* Tl2NiAsF6 (P-1, triclinic): ML-r2SCAN+U heat of formation -1.98 eV atom⁻¹